Surrogate-model predictions

| formula | space group | system | theory | remark | result |
|---|---|---|---|---|---|
| monoclinic HfO2 | P21/c | Be on Hf's site next to Te on O's site | estimated HSE06 | shallow levels aren't counted | transition level above valence band (+6/+4) 0.59 eV |
| h-BN | P63/mmc | Zn-on-B substitution adjacent to Re at a site normally held by B | surrogate HSE06 | shallow levels aren't counted | transition level above valence band (+1/0) 2.86 eV |
| zinc-blende InP | - | single La atom replacing In and a vacancy on the In sublattice on neighbouring sites | estimated HSE06 | shallow levels aren't counted | 0/-1 thermodynamic level (from VBM) 0.7 eV |
| 4H-SiC | - | substitutional Al on the Si sublattice next to a F_Si substitution | surrogate HSE06 | shallow levels aren't counted | +2/+1 ionization level above the VBM 0.71 eV |
| HfZrO4 | Pc | complex of one Zn atom in place of a host Hf atom and the Te-on-O substitution at nearest-neighbour separation, an ordered alloy | ML-HSE06 | shallow levels aren't counted | ε(+6/+4) − E_V 0.59 eV |
| rhombohedral LaAlO3 | - | Lu substituting for Al beside a Ga atom occupying an Al site | estimated HSE06 | shallow levels aren't counted | location of ε(+2/+1) above the valence band edge 0.24 eV |
| β-Ga2O3 | - | Fe_Ga-K_Ga pair | ML-HSE06 | shallow levels aren't counted | E(+1/0) − E_VBM 0.82 eV |
| zinc-blende GaP | - | complex of Se in place of one P atom and a missing P atom | ML-estimated HSE06 | shallow levels aren't counted | +2/0 thermodynamic level (from VBM) 0.79 eV |
| CuAu-I ordered InGaAs2 | P-4m2 | Sr on Ga's site next to Sr on Ga's site, an ordered alloy | surrogate HSE06 | shallow levels aren't counted | transition level above valence band (0/-1) 0.18 eV |
| zinc-blende BAs | - | Sr substituting for B beside As replacing a B atom | ML-HSE06 | shallow levels aren't counted | ε(+1/0) referenced to the valence band edge 1.3 eV |
| w-AlN | - | Mn_Al-H_i pair | ML-estimated HSE06 | shallow levels aren't counted | location of ε(+2/+1) above the valence band edge 0.48 eV |
| alpha-quartz SiO2 | - | Ga on Si's site next to K on Si's site | ML-predicted HSE06 | shallow levels aren't counted | transition level above valence band (-3/-4) 4.99 eV |
| monoclinic ZrO2 | - | nearest-neighbour configuration of Hf on the Zr sublattice and the P_O substitutional defect | estimated HSE06 | shallow levels aren't counted | transition level above valence band (+7/+5) 1.4 eV |
| β-Si3N4 | - | single Sn atom replacing Si with a vacant N site as its nearest neighbour | ML-HSE06 | shallow levels aren't counted | ε(+3/+1) above the valence band maximum 0.14 eV |
| bixbyite In2O3 | Ia-3 | Mn on In's site next to S on O's site | estimated HSE06 | shallow levels aren't counted | energy of the +6/+4 transition above the valence band top 0.54 eV |
| α-Al2O3 | - | Ni occupying one Al site immediately neighbouring interstitial N | ML-predicted HSE06 | shallow levels aren't counted | (0/-1) level measured from the valence band maximum 3.52 eV |
| crystalline InGaZnO4, with Ga and Zn ordered in rows | - | 1NN complex of a single F atom replacing O with Mg at a site normally held by In | ML-predicted HSE06 | shallow levels aren't counted | energy of the +1/0 transition above the valence band top 0.08 eV |
| wurtzite GaN | - | complex of Y in place of one Ga atom and an extra, interstitial O atom | surrogate HSE06 | shallow levels aren't counted | +1/0 ionization level above the VBM 0.37 eV |
| zinc-blende CdTe | - | Si replacing a Te atom next to a H_i interstitial | estimated HSE06 | shallow levels aren't counted | transition level above valence band (+1/-1) 0.46 eV |
| cubic Y2O3 | Ia-3 | substitutional Nb on the Y sublattice beside a B atom occupying an Y site | ML-HSE06 | shallow levels aren't counted | transition level for +2/+1 relative to the VBM 3.61 eV |
| silicon | - | first-neighbour pair formed by a single Co interstitial and a single Si interstitial | estimated HSE06 | shallow levels aren't counted | thermodynamic 0/-1 level above the valence band 0.95 eV |
| rock-salt MgO | - | Ti on Mg's site next to interstitial N | ML-HSE06 | shallow levels aren't counted | thermodynamic +2/+1 level above the valence band 1.74 eV |
| rutile TiO2 | - | Cl on O's site next to W on Ti's site | ML-HSE06 | shallow levels aren't counted | transition level above valence band (+3/+2) 2.63 eV |
| wurtzite ZnO | - | complex of substitutional Br on the O sublattice and Sn substituting for Zn | ML-predicted HSE06 | shallow levels aren't counted | +2/+1 ionization level above the VBM 2.04 eV |